Al(SeH)Se(3 2 0) slab (Pca2<sub>1</sub>, No. 29)
functional: ML-DFT-r2SCAN
γ<sub>surf</sub>: 0.2 J/m²

SrScSi(1 0 0) slab (I4/mmm, No. 139)
functional: ML-DFT-r2SCAN
γ<sub>surf</sub>: 0.9 J/m²